Formula & Functional & Remark & Work of interfacial separation [J m⁻²] \\
\hline
R-3c Al2O3(11-23)/Pm-3m BaZrO3(100) interface & ML-r2SCAN+rVV10 & this method failed a lab check & 2.47 \\